Crystal; Symmetry; System; Method; Remark; Result
Dy₇TmB₂₄O₄₈; No. 14; -; ML-r²SCAN, quasi-harmonic to first order; -; average linear CTE at 300 K (r2SCAN) 3.9 ppm/°C
CsNa₂Hf₆N₉; No. 12; -; ML-r2SCAN; -; m_h* 1.24 m₀
GaSe; No. 194; antimony in an interstitial position, defect formation energy minimized over growth conditions; ML-r²SCAN+rVV10 with HSE06 band edges; further charges may be stable; formation energy with the Fermi level at midgap 2.63 eV
HfSe₂ monolayer in contact with Tl(101̄0); -; -; ML-r²SCAN+rVV10; -; unrelaxed work of adhesion 0.48 J/m^2
AgCuAlF6; C2/c; -; ML-r²SCAN+U+rVV10; -; electron effective mass m* 30 m₀
amorphous Co₀.₄₄Ni₀.₂₃Fe₀.₂Ta₀.₁₃; -; -; ML-r2SCAN; a learned potential made the glass; formation energy relative to the pure elements 0.04 eV per atom
Fe8Co3Pd; I4/mmm; (107) surface; ML-r2SCAN; -; E_surf 2.51 J/m^2
Ag₂Hg₂CdTe₄; No. 121; -; ML-r²SCAN+rVV10; -; estimated band-gap energy 0.00 eV
UCo2Zn20; Fd-3m; -; ML-r2SCAN; -; estimated band-gap energy 0.00 eV
GaBiSe (121); No. 62; -; ML-r²SCAN+rVV10; -; ionization energy 5.23 eV
In₂S₃; No. 9; indium-site chromium; ML-HSE06; further charges may be stable; charge-state transition level (0/-) referenced to the VBM 1.31 eV
Pnma Sb2S3(100) on I4/m XeIF7(001); -; -; ML-r²SCAN+rVV10 with HSE06 band edges; -; barrier height for holes going from Sb₂S₃ to XeIF₇ 3.65 eV